Estimates, from a fitted model

For each compound: ML-estimated lattice constant [Angstrom]; ML-estimated thermal conductivity [W m⁻¹ K⁻¹]; ML-estimated energy of formation [eV atom⁻¹]; ML-estimated melting point [kelvins]
hexagonal LaSm2 [P63/mmc] = 4.27 8.0 -0.05 1259
cubic K2Be3Ba2F12 [P213] = 8.0 1.66 -3.72 980
Dy4Te2S3O7 [I41/amd] = 5.97 2.25 -2.53 1503
cubic Tm0.93Dy0.07Al2 [Fd-3m] = 8.0 16.6 -0.51 1736
rhombohedral CrSnSe3 [R-3] = 6.8 1.72 -0.56 1100
LiO4Tc [I41/a] = 5.15 2.77 -1.70 719
cubic Pt0.4Pd0.6As2 [Pa-3] = 6.22 7.4 -0.49 1353
hexagonal Zr6Ni0.95Ge0.05Ga2 [P-62m] = 7.9 10.7 -0.50 1686
cubic Ta3Os [Pm-3n] = 5.10 23.5 -0.32 2940
rhombohedral BaHfF6 [R-3m] = 7.1 2.27 -4.14 1152
tetragonal Gd26Ni8Si9 [P4/mbm] = 8.6 2.36 -0.60 1336
cubic CSn0.9In2.1 [Pm-3m] = 4.03 10.6 0.41 748
hexagonal ZnBPbO3F [P-6] = 7.2 1.42 -2.15 1162
rhombohedral SrCeAs2 [R-3m] = 5.05 2.14 -1.44 1880
trigonal K3Na4B7O14 [P3121] = 10.5 1.92 -2.52 1156
cubic CeSn13 [Fm-3c] = 9.4 16.6 -0.18 689
tetragonal CeAlSi0.37Ge0.63 [I41md] = 4.36 2.42 -0.73 1701
trigonal La2GeBr2 [P-3m1] = 4.37 1.38 -1.74 1387
hexagonal Ru2.7Mn0.3Mo [P63/mmc] = 5.31 22.0 -0.07 2099
rhombohedral CaNbF2 [R-3m] = 3.87 6.2 -2.79 1537
SrRb2O2 [I4/mmm] = 4.17 1.59 -1.94 1273
tetragonal Mn3Si0.3P0.7 [I-4] = 8.0 2.92 -0.39 1381
rhombohedral Bi0.5Na0.5Ti0.16Zr0.84O3 [R3c] = 6.8 1.33 -2.78 1610
hexagonal Mg7Cl2F12 [P-6] = 6.4 5.7 -3.62 1345